ML estimates for real and hypothetical materials (not simulated directly)

Calculations on H6C4N4ClO2 in P1 with ML-r2SCANh yield an electronic permittivity of 2.83.
Calculations on Pa₄Ta₂Te₂O₂₁ in R3̄c with ML-HSE06 yield an electronic permittivity of 4.13.
Calculations on the lithium zirconium oxide Li₂Zr₆O₁₃ in C2/m with ML-r2SCANh yield an electronic permittivity of 3.80.
Calculations on GdTmMo₂Cl₂O₈ in C2/m with ML-r2SCAN yield an electronic permittivity of 3.53.
With ML-r2SCAN and r2SCAN+rVV10, we obtain for MgIn₂SiP₄ in P2₁/c an electronic permittivity of 8.5.
With ML-r2SCAN, we obtain for SeF6 in Pnma an electronic permittivity by r2SCAN of 1.95.
With ML-PBEsol+U, we obtain for AgGe(SeO₄)₂ in I4̄m2 an electronic permittivity of 4.69.
Calculations on Cd₃Mg₂Fe(CO₃)₆ in P1̄ with ML-HSE06 yield an electronic permittivity of 2.91.
Calculations on Sc₇Ga(AsO₄)₈ in P1̄ with ML-r2SCAN yield an electronic permittivity by r2SCAN of 3.70.
Calculations on AlIr(OH)6 in P21 with ML-HSE06 yield an electronic permittivity of 3.24.
With ML-r2SCAN, we obtain for the strontium calcium arsenide SrCa₂As₄ in P2/c an electronic permittivity of 10.1.
Calculations on SrScCrSiO₆ in R3m with ML-r2SCAN and HSE06 yield an electronic permittivity of 3.82.
With ML-r2SCAN, we obtain for AgPS₃ in C2/m an electronic permittivity by r2SCAN of 6.03.
Calculations on the vanadium rhenium oxide VReO₆ in P2₁/m with ML-r2SCAN yield an electronic permittivity by r2SCAN of 5.18.
With ML-HSE06, we obtain for the vanadium silver mercury oxide V₂Ag₂HgO₁₀ in P1 an electronic permittivity of 5.37.
Calculations on LiHgTiTaO6 in Pc with ML-HSE06 yield an electronic permittivity of 5.28.